Properties predicted by machine learning for materials that may not exist:

With ML-DFT-r2SCAN, we obtain for PaMgTeO6 (P-31c) a real part of the dielectric constant at a wavelength of 633 nm of 5. With ML-DFT-r2SCAN, we obtain for Pt4Sb (I4/m) a real part of the dielectric constant at a wavelength of 633 nm of -6. Calculations on CaPtAuIn2 (P4/nmm) with ML-DFT-r2SCAN yield a real part of the dielectric constant at a wavelength of 633 nm of -14. Calculations on ordered Ca0.5Ba0.5MgGe (P-3m1) with ML-DFT-r2SCAN yield a real part of the dielectric constant at a wavelength of 633 nm of 12.